ML estimates for real and hypothetical materials

[ML-HSE06 hybrid DFT] Zr2O3 (space group R-3), neutral O vacancy, O-rich: formation energy = 6.1 eV
[ML-r2SCAN meta-GGA] BaPdIn2 (space group Cmcm), V_In^0, In-rich chemical potentials: formation energy = 1.5 eV
[ML-r2SCAN meta-GGA] RbZnBP2O8 (space group P-1), V_Rb^0, Rb-rich chemical potentials: formation energy = 6.2 eV
[ML-r2SCAN meta-GGA] BaBiO(BO3) (space group Pnma), neutral Bi vacancy, Bi-rich: formation energy = 5.7 eV